Every entry in this file is a machine-learned estimate of what the listed functional would return, not a calculated or measured result. Some random noise has been added.

Method: ML-r²SCAN; property: best-site segregation energy (interface minus semiconductor interior); structure: the C interstitial at the interface of SiGe(001) with an overlayer of Ag (fcc) (remark: an idealized interface); value: -1.2 eV.
For the B_Si substitutional defect where Cr (bcc) meets Si(001) (remark: an idealized interface), we find the ML-r²SCAN best-site segregation energy to be about -0.7 eV.
In the ML-r²SCAN description of Te substituting for Si at the Ir/SiGe(110) interface (remark: an idealized interface), the interface segregation energy (referenced to the dopant inside the semiconductor, negative if the best interface site attracts it) is -1.7 eV.
The ML-r²SCAN data give the segregation energy (final minus initial energy as the dopant leaves the semiconductor interior for the best interface site) for interstitial W at the interface between Al and Si(111) (remark: an idealized interface) as about -3.1 eV.
If ML-r²SCAN is used for the Al interstitial in the interfacial region of amorphous Sc$_{0.9}$Hf$_{0.1}$O$_{1.55}$/Si(001) (remark: an idealized interface; a learned potential made the glass), the resulting segregation energy (negative when the best interface site is more stable than a site inside the semiconductor) is -3.53 eV.
The value we adopt for the ML-r²SCAN interfacial segregation energy of V$_{3}$Ge on Si(111) with one Au atom in an interstitial position at the interface (remark: an idealized interface) is -2.3 eV.
We consider an interstitial Al atom at the boundary between Si(111) and a film of Sb (remark: an idealized interface), for which the ML-r²SCAN segregation energy (final minus initial energy as the dopant leaves the semiconductor interior for the best interface site) is -2.6 eV.
This section concerns the Be_Si substitutional defect sitting between the Lu film and the Si(111) surface (remark: an idealized interface), whose segregation energy (final minus initial energy as the dopant leaves the semiconductor interior for the best interface site) in ML-r²SCAN is about -1.8 eV.
The short answer is that the ML-r²SCAN segregation energy per atom (most stable interface position minus a position inside the semiconductor) for Co at an interstitial site at the interface between TiPt$_{8}$ and Si(110) (remark: an idealized interface) is -2.0 eV.
Estimated segregation energy for one N atom in place of a host Si atom sitting between the GdSi film and the Si(110) surface (remark: an idealized interface) (ML-r²SCAN): -3.47 eV.
This section concerns substitutional As in the interfacial region of Rh (fcc)/Si(001) (remark: an idealized interface), whose segregation energy (minimum dopant energy over interface sites minus its energy within the semiconductor) in ML-r²SCAN is -0.6 eV.
For a system consisting of the As-on-Ge substitution at the Ge(001) face beneath a layer of LaSi$_{2}$ (remark: an idealized interface), the ML-r²SCAN best-site segregation energy (interface minus semiconductor interior) is -1.7 eV.
The entry for the Ag interstitial at the interface of Si(110) with an overlayer of V$_{3}$Ge (remark: an idealized interface) records the ML-r²SCAN bulk-to-interface transfer energy (dopant energy at the best interface site minus that in the semiconductor) as -2.5 eV.
The ML-r²SCAN number for the dopant segregation energy (positive if the dopant prefers the semiconductor interior to every interface site) of B occupying one Si site at the interface of Si(110) with an overlayer of GdSi$_{2}$ (remark: an idealized interface) is -0.73 eV.
Result for an interstitial Au atom where VSi$_{2}$ (CrSi2 type) meets Ge(001) (remark: an idealized interface), ML-r²SCAN level, solute segregation energy (energy with the dopant at its preferred interface site less that with it in the semiconductor): about -3.0 eV.
The ML-r²SCAN value of the interfacial segregation energy for a single Ti interstitial at the Si(001) face beneath a layer of Y$_{5}$Ge$_{3}$ (Mn5Si3 type) (remark: an idealized interface) is -0.99 eV.
According to ML-r²SCAN, the bulk-to-interface segregation energy for substitutional Sn on the Si site where Sc meets Si(001) (remark: an idealized interface) equals -0.9 eV.
The value we adopt for the ML-r²SCAN segregation energy per atom (most stable interface position minus a position inside the semiconductor) of an interstitial Ni atom placed at the Bi-on-Si(001) interface (remark: an idealized interface) is -0.3 eV.
